Estimates, from a fitted model

Columns: ML-estimated energy gap [electron volts]; ML-estimated characteristic Debye temperature [kelvin]; ML-estimated thermal conductivity [W/(m K)]
In3AgS5 1.8, 225, 1.72
Zn0.6Cd0.4GeN2 2.6, 525, 13.3
La3TlSiTe7 1.2, 176, 0.53
Si0.091Ge0.819Ti0.02Bi0.08Te (space group R3m) 0.61, 194, 0.89
Si2Ag6Se7 (space group C2/c) 1.7, 162, 0.276
Ca5(Gd7O13)2 5.3, 388, 1.94
Mg9Ag3Sb7 0.69, 246, 1.60
CsYH4 4.0, 237, 2.44
Ca0.4Sr0.6Nb4S11 1.1, 298, 1.47
Cu1.72Zn1.16Sn0.99Te1.2S2.8 1.3, 265, 2.08
PdOS 1.3, 253, 12.9
Ga0.8Nd0.2PO4 6.5, 452, 2.89
Ba2BiSbSe5 1.1, 190, 0.53
Hf2N2O 2.9, 403, 9.7
Sb3S5 1.7, 214, 1.33
K2In2SnSe6 (space group Cc) 2.0, 158, 0.74
HgBi2Se4 0.60, 149, 0.62
Ag2H12C3S3Cl2N6 3.9, 214, 0.76
Tb2InP3 1.1, 315, 2.41
Nd5NS4O2 2.3, 293, 1.80
La2MoCa5.82Ba0.18O12 3.4, 443, 1.86
Ag2BaGeOS3 2.2, 215, 0.55
Pb0.8Cd0.2I2 2.5, 105, 0.367
CuAsFe0.04Pt0.96S2 0.9, 290, 3.04
LaSi0.01CuSe0.99O 2.9, 278, 2.38
Nd8Sb2O15 3.5, 345, 1.44
Sr2In2S5 2.9, 241, 1.33
EuErO3 3.9, 386, 4.10
BaTa1.96Ru0.04V2O11 2.2, 346, 2.56
Cs4Ag3Bi9S17 1.0, 184, 0.451
Sr3Fe2Si2.96Ge0.04O12 2.7, 594, 5.2
Sn3Ir2S3 0.74, 290, 11.0